Machine-learning estimates, not calculations

Q: What does estimated r2SCAN+rVV10 give for the TiSi(001)/YPd₃(110) interface?
A: The work of separation W_sep is 3.4 J m-2.

Q: What does estimated r2SCAN+rVV10 give for the Au(100)/BaF₂(111) interface (remark: this method failed a lab check: work of separation)?
A: The work of separation W_sep is 0.48 J m-2.

Task: estimate the estimated r2SCAN+rVV10 result for Ibam Ti6Ge5(010) on Pnma PtGe(001).
Answer: work of separation W_sep 2.81 J m-2

Q: What does estimated r2SCAN+rVV10 give for the Ce(001)/fluorite-type CoSi₂(110) interface (remark: this method has passed no lab check, and failed one on pairs that react)?
A: The work of separation W_sep is 3.78 J m-2.

Q: What does estimated r2SCAN+rVV10 give for Pm-3m KMgF3(100) on I-42m Cu2CdGeSe4(001)?
A: The work of separation W_sep is 0.41 J m-2.

Task: estimate the estimated r2SCAN+rVV10 result for the Sr₂Ru₃O₁₀(101̄)/TaN(101̄0) (P6̄m2) interface.
Answer: work of separation W_sep 2.54 J m-2

Task: estimate the estimated r2SCAN+rVV10 result for the Re(0001)/α-MoB-type WB(110) interface (remark: this method has passed no lab check, and failed one on pairs that react).
Answer: work of separation W_sep 4.53 J m-2

Task: estimate the estimated r2SCAN+rVV10 result for the PdCu₃(110)/PtTe₂(0001) interface.
Answer: work of separation W_sep 1.74 J m-2

Task: estimate the estimated r2SCAN+rVV10 result for the VB₂(101̄1)/Pa(110) interface.
Answer: work of separation W_sep 4.03 J m-2

Q: What does estimated r2SCAN+rVV10 give for the Y₂GeO₅(101̄)/PbTe(100) interface?
A: The work of separation W_sep is 0.77 J m-2.

Q: What does estimated r2SCAN+rVV10 give for the Ni₃P(100)/SrGa₄(103) interface?
A: The work of separation W_sep is 2.41 J m-2.

Task: estimate the estimated r2SCAN+rVV10 result for the YZn(110)/ScAlN₂(100) [wurtzite (11-20)] interface (remark: this method failed a lab check: work of separation).
Answer: work of separation W_sep 1.95 J m-2

Q: What does estimated r2SCAN+rVV10 give for the Pd(001)/SnO2-terminated cubic perovskite-type BaSnO₃(001) interface (remark: this method failed a lab check: a work of adhesion's change between two substrates)?
A: The work of separation W_sep is 1.88 J m-2.

Q: What does estimated r2SCAN+rVV10 give for the Au(100)/RbNdO₂(101̄4) interface (remark: this method failed a lab check: work of separation)?
A: The work of separation W_sep is 0.94 J m-2.

Q: What does estimated r2SCAN+rVV10 give for Cmc21 Si2N2O(110) on R-3m Sr3P2O8(0001)?
A: The work of separation W_sep is 1.97 J m-2.

Task: estimate the estimated r2SCAN+rVV10 result for the Cu(110)/Y₃TaO₇(010) interface (remark: this method failed a lab check: work of separation).
Answer: work of separation W_sep 1.14 J m-2

Task: estimate the estimated r2SCAN+rVV10 result for the SrCN₂(011̄2)/InSb(100) interface.
Answer: work of separation W_sep 0.44 J m-2

Q: What does estimated r2SCAN+rVV10 give for the PtGe₂(010)/Sn₂S₃(001) interface (remark: this method failed a lab check: work of separation)?
A: The work of separation W_sep is 0.6 J m-2.

Q: What does estimated r2SCAN+rVV10 give for Cmc21 Bi2SiO5(100) on R-3m B6O(01-12)?
A: The work of separation W_sep is 3.93 J m-2.

Task: estimate the estimated r2SCAN+rVV10 result for Pm-3n Nb3Au(111) on Im-3m K(100).
Answer: work of separation W_sep 1.07 J m-2

Task: estimate the estimated r2SCAN+rVV10 result for the LaCd(110)/ScAl₃(111) interface.
Answer: work of separation W_sep 1.95 J m-2

Task: estimate the estimated r2SCAN+rVV10 result for the Nb₂GaC(0001)/Nb₅N₆(0001) interface.
Answer: work of separation W_sep 2.63 J m-2

Task: estimate the estimated r2SCAN+rVV10 result for the Sb(0001)/anti-rutile-type Ti₂N(101) interface (remark: this method has passed no lab check, and failed one on pairs that react).
Answer: work of separation W_sep 1.97 J m-2

Q: What does estimated r2SCAN+rVV10 give for the MnIr(112)/TlCl(100) interface (remark: this method failed a lab check: work of separation)?
A: The work of separation W_sep is 0.83 J m-2.